Estimated by a model fitted to DFT

the interface between Rh(001) and TaC(001) was studied in estimated r2SCAN+rVV10 (remark: this method has passed no lab check, and failed one on pairs that react), where its work of separation equals 4.05 J/m².